ML-r²SCAN predicts that M-fergusonite TmNbO4 has a refractive index of 2.14.